Formula & Symmetry & System & Functional & Remark & Result \\
\hline
In0.1875Al0.8125As0.375P0.625/ZnSe on ZnSe0.875Te0.125(001) & - & - & ML-HSE06 + SOC & this method failed a lab check & conduction-band offset (ZnSe minus In0.1875Al0.8125As0.375P0.625) 0.00 eV \\
MgVSiO5 & P1 & - & ML-r2SCAN+U & - & hole effective mass m_h* 7.8 m_0 \\
Cs3Ga3PH7 & Pnma & - & ML-r²SCAN & - & high-frequency dielectric constant 3.54 \\
CaAs2Se4 & P4212 & at 300 K & ML-r²SCAN & - & κ_L (isotopically pure) 0.93 W/mK \\
Ca2Mg2Mn2Zn7Co8 & R3 & - & ML-r²SCAN & - & shear modulus μ 43.5 GPa \\
AgTi2S4 & Pnma & (100) surface & ML-r²SCAN & - & r2SCAN-calculated hydrogen adsorption energy ΔE_H 0.25 eV \\
MgSeO4 & Pnma & - & ML-r²SCAN & - & total (electronic + ionic) dielectric constant 7.1 \\
RhZn(110) surface & Pm-3m & - & ML-RPBE & - & ΔE_H (RPBE) -0.47 eV \\
face-centered cubic Ag & - & Fe at infinite dilution & ML-r²SCAN & - & dissolution energy from the elemental solute 1.23 eV \\
CoAs & Pnma & Co and As on each other's sites, charge: 0 & ML-r²SCAN & - & formation energy of a close antisite pair 4.10 eV \\
CuScO2 & R-3m & Pt(Sc) & ML-r2SCAN with HSE06 band edges & further charges may be stable & trap level E_t − E_v (0/−) 1.55 eV \\
ML GeS supported on Zn(0001) & - & - & ML-r2SCAN+rVV10 & - & rigid work of separation 0.54 J/m^2 \\